ML-r2SCAN with HSE06 band edges predicts that the CrSi/β-Ga2O3 (100) interface (remark: this method failed a lab check) has an n-type Schottky barrier height of 0.3 eV.